Estimates, from a fitted model

For each compound: ML-estimated linear thermal expansion coefficient [10⁻⁶/K]; ML-estimated ΔH_f [eV/atom]
Na0.99Fe0.44Ni0.56O2, 11.1 -1.64
CoHfAlC, 8.8 -0.59
FeCd3 (Cmcm, No. 63), 20.5 0.13
Hg(CTl)2, 14.7 0.77
Cr0.13Zr0.87N0.73 (Fm-3m, No. 225), 8.4 -1.67
Br2N4O3, 32.7 0.19
Mn5Rh6, 11.2 -0.28
Al0.5Sc0.5N, 6.3 -1.83